# A fitted model's guesses for possibly hypothetical materials

Compound  Functional  Schottky barrier height for electrons [eV]
Bi(0001) on LaAlO3(10−14) (rhombohedral perovskite structure)  ML-r²SCAN+rVV10 with HSE06 band edges  1.85
Hf-terminated SrHfO3(101)/Re(0001) interface  ML-r²SCAN+rVV10 with HSE06 band edges  2.55
Mo(110) on SrMoO4(001) (scheelite structure)  ML-r²SCAN+rVV10 with HSE06 band edges  0.80
LiF(110)/Cu3Au(111) interface  ML-r²SCAN+rVV10 with HSE06 band edges  6.16
MgTiO3(10−14)/Ir(001) interface  ML-r²SCAN+rVV10 with HSE06 band edges  1.66
YVO4(110)/CoAl(110) interface  ML-r²SCAN+rVV10 with HSE06 band edges  0.38
NaCl(001)/Tl(0001) interface  ML-r²SCAN+rVV10 with HSE06 band edges  2.48
tetragonal zirconia-type HfO2(001)/Pd(111) interface  ML-r²SCAN+rVV10 with HSE06 band edges  2.37
V2O5(001)/Cd(0001) interface  ML-r²SCAN+rVV10 with HSE06 band edges  0.54
rutile-type GeO2(110)/Pt(111) interface  ML-r²SCAN+rVV10 with HSE06 band edges  0.97
SrMoO4(112)/Pb(111) interface  ML-r²SCAN+rVV10 with HSE06 band edges  0.96
GaPO4(01−12)/Zr(0001) interface  ML-r²SCAN+rVV10 with HSE06 band edges  2.02
β-gallia-type Ga2O3(100)/Ir(001) interface  ML-r²SCAN+rVV10 with HSE06 band edges  0.85
CaO(001)/Bi(0001) interface  ML-r²SCAN+rVV10 with HSE06 band edges  3.65
LiYF4(112)/Rh(001) interface  ML-r²SCAN+rVV10 with HSE06 band edges  4.52
SrSnO3(001)/Mo(110) interface  ML-r²SCAN+rVV10 with HSE06 band edges  -0.19
Na2O(111)/Co(0001) interface  ML-r²SCAN+rVV10 with HSE06 band edges  2.55
LaPO4(010)/Sb(0001) interface  ML-r²SCAN+rVV10 with HSE06 band edges  3.91
Os(0001) on ThO2(110) (fluorite structure)  ML-r²SCAN+rVV10 with HSE06 band edges  3.29
SrO(001)/Hf(0001) interface  ML-r²SCAN+rVV10 with HSE06 band edges  0.64
TiAl(101) on LaPO4(010) (monazite structure)  ML-r²SCAN+rVV10 with HSE06 band edges  2.77
Bi2O3(010)/CoAl(110) interface  ML-r²SCAN+rVV10 with HSE06 band edges  1.15
NaTaO3(010)/Pb(111) interface  ML-r²SCAN+rVV10 with HSE06 band edges  0.54
K-terminated KMgF3(001)/Pt3Sn(111) interface  ML-r²SCAN+rVV10 with HSE06 band edges  5.56
Rh(111) on YAlO3(010) (orthorhombic perovskite structure)  ML-r²SCAN+rVV10 with HSE06 band edges  4.35
Bi(0001) on MgGa2O4(001) (spinel structure)  ML-r²SCAN+rVV10 with HSE06 band edges  1.64
Ga(010) on BaSO4(001) (baryte structure)  ML-r²SCAN+rVV10 with HSE06 band edges  4.17
Fe(110) on Li2CO3(001) (zabuyelite structure)  ML-r²SCAN+rVV10 with HSE06 band edges  3.53
NaCl(001)/In(101) interface  ML-r²SCAN+rVV10 with HSE06 band edges  2.71
Os(0001) on AlF3(10−10) (rhombohedral trifluoride structure)  ML-r²SCAN+rVV10 with HSE06 band edges  2.99
corundum-type Ga2O3(0001)/Ir(001) interface  ML-r²SCAN+rVV10 with HSE06 band edges  1.94
Li3PO4(110)/AgMg(110) interface  ML-r²SCAN+rVV10 with HSE06 band edges  3.74